Neural-network predictions for possibly hypothetical materials (not first-principles results):

## Yb3Ge5 on H-terminated diamond(111)
ML-r2SCAN with HSE06 band edges results
remark: this method failed a lab check
electron barrier height: 4.00 eV

## Al2RhIr [Fm-3m]
ML-DFT-PBEsol results
electron-phonon resistivity at 300 K: 5.8 μΩ cm

## Cu3Au (111)/hafnium germanate (112) (scheelite type)
ML-r2SCAN+rVV10 with HSE06 band edges results
electron barrier height: 3.06 eV

## Cd2LiCs4Cl11 [C2]
ML-r2SCAN+rVV10 results
effective mass of holes: 4.4 m_e

## SnNp(110) surface [Fm-3m]
ML-DFT (r2SCAN) results
electron work function: 3.77 eV

## Ni3Sr2O3Se2(111) surface [Pbam]
ML-DFT (r2SCAN) results
surface energy σ: 0.75 J m⁻²

## Cr in Ru at 550 K
ML-DFT (r2SCAN) results
grain boundary segregation free energy: -0.18 eV

## IrPS [P213], F replacing S (F_S)
ML-hybrid DFT (HSE06) results
remark: further charges may be stable
donor level (0/1+) above E_v: 1.98 eV

## YMg2Zr3P4Ru2 [P4/mmm]
ML-r2SCAN+rVV10 results
modulus of elasticity in shear: 74 GPa

## C5H6OS2 [P21/c]
ML-r2SCAN+rVV10 results
estimated E_g: 2.89 eV

## potassium tantalate/BaxPb1−xSnO3 (x = 0.5) interface, (001) orientation, at the in-plane lattice constant of KSbO3
an ML model of a dielectric-dependent hybrid + spin-orbit coupling results
remark: this method failed a lab check
E_c(second layer) - E_c(first layer): -0.25 eV

## PdCu3 on zinc selenide (001)
ML-DFT (r2SCAN) results
interface energy: 1.01 J m⁻²